Estimates, from a fitted model

compound | ML-estimated band-gap energy [eV]
Ba0.9Ca0.1Sb3, 0.48
N1 Na5 O1, 1.69
Na2GeMoO6, 3.54
Cu9 Ge3 Pb1 S10 Se3, 1.35
Cd3 F4 Ge2 O5, 4.42
Ca2La5Br9 [Pnma], 1.22
Fe1.9Bi0.1O3, 2.14
Gd3 Nb1 O7, 3.96